Machine-learning estimates, not calculations

| Formula | Symmetry | System | Theory | Remark | Result |
|---|---|---|---|---|---|
| rutile SnO2 | P42/mnm | In on the Sn site next to an In_Sn substitution | ML-estimated HSE06 | - | charge-conserving binding energy for In_Sn(-1) + In_Sn(0) → In_Sn–In_Sn(-1) 0.34 eV |
| baddeleyite (ZrO2) | - | vacancy on the zirconium site beside scandium in place of one zirconium atom | surrogate HSE06 | - | binding energy (positive if they attract) (Sc_Zr(-1) + v_Zr(0) → Sc_Zr–v_Zr(-1)) 0.22 eV |
| o-HfO2 | Pca21 | substitutional Nb on the Hf sublattice beside F in place of one O atom | surrogate HSE06 | shallow levels aren't counted | transition level above valence band (-4/-5) 5.91 eV |
| Hf0.5Zr0.5O2 in hafnia's polar orthorhombic form, with Hf and Zr in alternate (001) planes | - | interstitially diffusing Bi in charge state +5 | ML-estimated r2SCAN | - | diffusion barrier 2.61 eV |
| β-Ga2O3 | C2/m | nearest-neighbour configuration of an interstitial Ga atom and Ti at a site normally held by Ga | estimated HSE06 | shallow levels aren't counted | ε(+3/+1) above the valence band maximum 3.63 eV |
| hexagonal GaN | - | extra, interstitial C atom paired with a Ga interstitial | ML-estimated HSE06 | - | binding energy evaluated at the conduction band's bottom 2.55 eV |
| fcc Ir | - | Pt_Ir–V_Ir pair | ML-r2SCAN | - | migration barrier 2.55 eV |
| 3C-SiC | - | vacancy-mediated As_C (V_C partner) carrying total charge 0 | ML-estimated r2SCAN | - | kinetic barrier to long-range diffusion 4.74 eV |